Estimated by a model fitted to DFT

surrogate r²SCAN+rVV10 predicts that F-43m ZnSe(110) on P-4m2 Ga2AsP(100) [zincblende (110)] has a work of separation per unit area of 1.52 J/m2.
surrogate r²SCAN+rVV10 predicts that Pm-3m YbIn(100) on Pmn21 Cu2HgSiS4(010) (remark: this method failed a lab check: work of separation) has a work of separation per unit area of 1.71 J/m2.
surrogate r²SCAN+rVV10 gives the Cu2GeTe3 (121)/Pt (100) interface a work of separation per unit area of 2.9 J/m2.
surrogate r²SCAN+rVV10 gives Pm-3m YMg(100) on C2/m Ni3Sn4(001) a work of separation per unit area of 2.54 J/m2.
surrogate r²SCAN+rVV10 gives rock salt-type BaO (110) with an Au (111) overlayer (remark: this method failed a lab check: a work of adhesion's change between two substrates) an interface separation energy of 0.85 J/m2.
surrogate r²SCAN+rVV10 predicts that the Ti3AlC (100)/SrSnO3 (010) interface (remark: this method failed a lab check: work of separation) has a work of separation per unit area of 3.49 J/m2.
surrogate r²SCAN+rVV10 predicts that the Ti3B4 (001)/Mo3Te4 (11-20) interface has a work of separation per unit area of 2.04 J/m2.
surrogate r²SCAN+rVV10 predicts that the TiGa3 (112)/Li (110) interface has a work of separation per unit area of 1.77 J/m2.
surrogate r²SCAN+rVV10 gives Fd-3m ZrW2(100) on P-3m1 PtSe2(0001) a work of separation per unit area of 2.82 J/m2.
surrogate r²SCAN+rVV10 gives F-43m ZnS(110) on Fm-3m LiI(110) a work of separation per unit area of 0.29 J/m2.
surrogate r²SCAN+rVV10 gives P43212 Cu2S(100) on Pnnm InS(010) a work of separation per unit area of 0.62 J/m2.
surrogate r²SCAN+rVV10 gives P4/mmm FeNi(101) on P63/mmc Ru2B3(10-10) a work of separation per unit area of 4.68 J/m2.